Estimates, from a fitted model

Columns: ML-estimated thermal conductivity [W m⁻¹ K⁻¹]; ML-estimated energy of formation [eV per atom]; ML-estimated fusion temperature [K]; ML-estimated shear modulus [gigapascals]; ML-estimated Debye temperature θ_D [K]
Sc0.04Al0.96N is 27 -1.65 2561 120 917
CsZr3Cl13 is 0.9 -2.15 727 7.3 165
Ag2GeS2Se is 0.22 -0.28 917 14 192
Co0.23CuSn1.77S4 is 1.2 -0.50 1033 27 275
Li3VSe4 is 2.1 -1.03 846 5.8 167
YbMn2Bi2 is 2.9 -0.36 1157 22 172
Mg8Sn3As is 3.3 -0.34 1168 35 362
Cd2SiGeAs4 is 3.4 -0.15 1045 31 260